crystal	method	remark	unrelaxed work of separation [J/m2]
W3Ti gate on a-Al2O3	ML-r²SCAN	a learned potential made the glass	2.98
crystalline V3Cd gate on a-Al2O3	ML-r²SCAN	a learned potential made the glass	2.52
Co3Ga on amorphous ZrO2 with 7 O/nm² between them	ML-r²SCAN	a learned potential made the glass	2.68
crystalline W3Y on amorphous HfO2	ML-r²SCAN	a learned potential made the glass	3.68